Machine-learning estimates, not calculations

diamond cubic silicon, N_Si–K_Si complex by surrogate hybrid DFT (HSE06) => E_b for (K_Si–N_Si)^{0} formed from K_Si^{0} + N_Si^{0} (positive means attraction) 2.76 eV
corundum alumina in R-3c, N interstitial migration, -1 charge state by surrogate DFT (r2SCAN) => migration barrier 1.94 eV